Rough figures, taken from calculations and perturbed at random.

Checked the approximate PBE0 binding energy (positive if they attract) (Be_Ga(0) + H_i(+1) → Be_Ga–H_i(+1)) for the hydrogen-beryllium pair (H(i)–Be(Ga)) in beta-Ga2O3 (C2/m) and got 0.0 eV.
Approximate HSE06 puts the migration barrier (in all three dimensions) for Hf migration by the interstitial mechanism in SrTiO3 (I4/mcm, tetragonal, charge +3, unpaired electrons: 1) at about 2.95 eV.
In the approximate r2SCAN+rVV10 with HSE06 band edges description of Y2SiO5(10-1) [C2/c] with a HfSiO4(100) [I41/amd] overlayer, the valence offset (film less substrate) is -0.03 eV.
For reference, the approximate r2SCAN+rVV10 with HSE06 band edges valence offset (film less substrate) for BP(110) [F-43m] with a ZrOS(110) [P213] overlayer is about -1.5 eV.
The approximate r2SCAN value of the shift of the band offsets (GaAs less Ge) for the GaAs/Ge(110) heterojunction with Pb replacing an interfacial Ge atom (sheet concentration of 1.46×10¹⁴ atoms/cm²) is 0.1 eV.
Going by approximate r2SCAN+rVV10 with HSE06 band edges, the valence offset (film less substrate) for Fddd Sc2Se3(001) on P-3m1 SnS2(0001) should be about 1.8 eV.
Note on Vac(Ta)-mediated Re(Ta) diffusion in WC-type TaN: top of the highest hop in which the guest moves with approximate r2SCAN is 3.75 eV.
Approximate r2SCAN migration barrier (along [0 0 1]) for interstitial argon diffusion in orthorhombic Si2N2O (net charge 0): 0.6 eV.
[approximate LDA (VASP, on a learned potential's structure, mesh ang: 32)] The segregation energy per defect for the Si-doped Ir Σ11(113) grain boundary (substitution at the loose site) is about -0.35 eV.
The predicted hole barrier from the first layer into the second for the interface of MgSe0.25Te0.75 with Hg0.6875Zn0.3125Te, (001) orientation, at the in-plane lattice constant of MgS0.125Te0.875, using approximate HSE06+SOC, is -1.23 eV.
The migration barrier (in all three dimensions) that approximate HSE06 assigns to interstitial zinc diffusion in diamond-cubic Si (net charge 0) is about 1.13 eV.
For the Σ3(112) GB in Mo with interstitial C at site 2 in a 3× supercell, approximate r2SCAN gives the segregation energy per defect as -1.80 eV.
